## La12Cu6Bi [Im-3]
ML-r²SCAN results
electronic density of states at the Fermi level N(EF): 0.96 per eV per atom

## Ge6IrRh3 [Cmme]
ML-r²SCAN results
electronic density of states at the Fermi level N(EF): 0.315 per eV per atom

## Ti2PdAu [Amm2]
ML-r²SCAN results
electronic density of states at the Fermi level N(EF): 0.73 per eV per atom

## V4Mo2OsPt [I4/m]
ML-r²SCAN results
electronic density of states at the Fermi level N(EF): 0.81 per eV per atom

## Sc2AlAs2 [P6_3/mmc]
ML-r²SCAN results
electronic density of states at the Fermi level N(EF): 0.278 per eV per atom

## La5DyN6 [C2/m]
ML-r2SCAN+rVV10 results
electronic density of states at the Fermi level N(EF): 0.0122 per eV per atom

## Cr2SiN [R-3m]
ML-r²SCAN results
electronic density of states at the Fermi level N(EF): 0.433 per eV per atom

## Co14Ni8SnIr21 [C2/m]
ML-r²SCAN results
electronic density of states at the Fermi level N(EF): 0.89 per eV per atom

## MgSc7Ga4Rh12 [Pmmn]
ML-r²SCAN results
electronic density of states at the Fermi level N(EF): 0.242 per eV per atom

## Ta3FeS2N [Fd-3m]
ML-r²SCAN results
electronic density of states at the Fermi level N(EF): 0.357 per eV per atom

## YHf2B6 [P6/mmm]
ML-r²SCAN results
electronic density of states at the Fermi level N(EF): 0.156 per eV per atom

## Y2Au4Al [R-3m]
ML-r²SCAN results
electronic density of states at the Fermi level N(EF): 0.449 per eV per atom